Estimates for ideal, clean interfaces

{"formula": "orthorhombic strontium pyroniobate (010) with a cubic potassium hexachloroplatinate (110) overlayer", "xc": "surrogate r2SCAN+rVV10", "work of separation per unit area [J m-2]": 0.25}
{"formula": "P-1 Bi4O7(010) on Pmn21 Ag3AsS4(010)", "xc": "surrogate r2SCAN+rVV10", "work of separation per unit area [J m-2]": 0.39}
{"formula": "trirutile magnesium antimonate (100) with an antiperovskite Ti3InN(100) overlayer", "xc": "surrogate r2SCAN+rVV10", "remark": "this method failed a lab check: work of separation", "work of separation per unit area [J m-2]": 4.56}
{"formula": "orthorhombic zinc orthostannate (001) [spinel (100)] with an orthorhombic LaRh(001) overlayer", "xc": "surrogate r2SCAN+rVV10", "remark": "this method failed a lab check: work of separation", "work of separation per unit area [J m-2]": 2.93}
{"formula": "δ-Ni2Si(001) with a hexagonal hafnium diboride (11-20) overlayer", "xc": "surrogate r2SCAN+rVV10", "work of separation per unit area [J m-2]": 4.15}
{"formula": "nickel monoaluminide (110)/yttrium disilicate (110) stack", "xc": "surrogate r2SCAN+rVV10", "remark": "this method failed a lab check: a work of adhesion's change between two substrates", "interface separation energy [J m-2]": 0.98}
{"formula": "Pm-3m BaZrO3(110) on Immm LiC(112)", "xc": "surrogate r2SCAN+rVV10", "work of separation per unit area [J m-2]": 1.35}
{"formula": "trigonal BaMg2P2(0001) with a titanium disilicide (111) (Fddd) overlayer", "xc": "surrogate r2SCAN+rVV10", "remark": "this method failed a lab check: work of separation", "work of separation per unit area [J m-2]": 1.13}
{"formula": "C15 LuIr2(111) with a trigonal zirconium ditelluride (0001) overlayer", "xc": "surrogate r2SCAN+rVV10", "work of separation per unit area [J m-2]": 1.54}
{"formula": "chalcopyrite magnesium germanium phosphide (001) with a cubic SrTl(100) overlayer", "xc": "surrogate r2SCAN+rVV10", "remark": "this method failed a lab check: work of separation", "work of separation per unit area [J m-2]": 2.28}
{"formula": "cubic indium phosphide (110) with a cubic yttrium hexaboride (110) overlayer", "xc": "surrogate r2SCAN+rVV10", "remark": "this method failed a lab check: work of separation", "work of separation per unit area [J m-2]": 1.63}
{"formula": "Fm-3m LiF(100) on F-43m YNiBi(100)", "xc": "surrogate r2SCAN+rVV10", "work of separation per unit area [J m-2]": 0.45}
{"formula": "orthorhombic nickel monosilicide (001) with a tetragonal yttrium tetraboride (001) overlayer", "xc": "surrogate r2SCAN+rVV10", "work of separation per unit area [J m-2]": 2.96}
{"formula": "cubic dysprosium dihydride (111) with a tetragonal PdHg(101) overlayer", "xc": "surrogate r2SCAN+rVV10", "work of separation per unit area [J m-2]": 2}
{"formula": "bcc sodium(100) with a monoclinic cobalt monogermanide (110) overlayer", "xc": "surrogate r2SCAN+rVV10", "work of separation per unit area [J m-2]": 1.5}
{"formula": "cubic indium antimonide (100) with a cubic V3Ge(110) overlayer", "xc": "surrogate r2SCAN+rVV10", "remark": "this method failed a lab check: work of separation", "work of separation per unit area [J m-2]": 2.95}
{"formula": "nickel(111)/vanadium monoboride (111) stack", "xc": "surrogate r2SCAN+rVV10", "remark": "this method has passed no lab check, and failed one on pairs that react", "interface separation energy [J m-2]": 5}
{"formula": "titanium disilicide (010) (Fddd) with a rhombohedral trinickel diselenide (01-12) overlayer", "xc": "surrogate r2SCAN+rVV10", "work of separation per unit area [J m-2]": 2.55}
{"formula": "tetragonal thulium oxyiodide (001) with an orthorhombic indium monosulfide (100) overlayer", "xc": "surrogate r2SCAN+rVV10", "work of separation per unit area [J m-2]": 0.2}
{"formula": "half-Heusler lithium zinc nitride (100) with a trigonal zirconium ditelluride (0001) overlayer", "xc": "surrogate r2SCAN+rVV10", "remark": "this method failed a lab check: work of separation", "work of separation per unit area [J m-2]": 0.65}
{"formula": "L10 NbIr(110) with a hexagonal tungsten mononitride (10-10) overlayer", "xc": "surrogate r2SCAN+rVV10", "work of separation per unit area [J m-2]": 3.34}
{"formula": "perovskite calcium stannate (100) with a hexagonal zirconium(0001) overlayer", "xc": "surrogate r2SCAN+rVV10", "remark": "this method failed a lab check: work of separation", "work of separation per unit area [J m-2]": 4.24}
{"formula": "cubic cobalt aluminide (110) with a δ-NbN(100) overlayer", "xc": "surrogate r2SCAN+rVV10", "work of separation per unit area [J m-2]": 2.61}
{"formula": "Pbam Ru5Si3(010) on P-3m1 Rb2PtC2(10-10)", "xc": "surrogate r2SCAN+rVV10", "remark": "this method failed a lab check: work of separation", "work of separation per unit area [J m-2]": 0.75}
{"formula": "C2/c BiO2(100) on R-3m Bi2Te2Se(0001)", "xc": "surrogate r2SCAN+rVV10", "work of separation per unit area [J m-2]": 0.23}
{"formula": "tetragonal Ir3Si(101) with a cubic iridium(111) overlayer", "xc": "surrogate r2SCAN+rVV10", "work of separation per unit area [J m-2]": 5.12}
{"formula": "Pm-3m Ni3Si(110) on Im-3 IrAs3(110)", "xc": "surrogate r2SCAN+rVV10", "remark": "this method failed a lab check: work of separation", "work of separation per unit area [J m-2]": 3.3}
{"formula": "C2/m NbSb2(10-1) on P4/nmm SnO(001)", "xc": "surrogate r2SCAN+rVV10", "remark": "this method failed a lab check: work of separation", "work of separation per unit area [J m-2]": 0.6}
{"formula": "rhombohedral alumina(0001) with a cubic silver bromide (110) overlayer", "xc": "surrogate r2SCAN+rVV10", "work of separation per unit area [J m-2]": 0.94}
{"formula": "orthorhombic cobalt sulfarsenide (010) with a tetragonal CuAu(001) overlayer", "xc": "surrogate r2SCAN+rVV10", "remark": "this method failed a lab check: work of separation", "work of separation per unit area [J m-2]": 2.13}
{"formula": "cubic barium zirconate (100) with a monoclinic neodymium diselenide (100) overlayer", "xc": "surrogate r2SCAN+rVV10", "work of separation per unit area [J m-2]": 0.98}
{"formula": "cubic germanium(111) with a rhombohedral RbLuO2(0001) overlayer", "xc": "surrogate r2SCAN+rVV10", "work of separation per unit area [J m-2]": 0.42}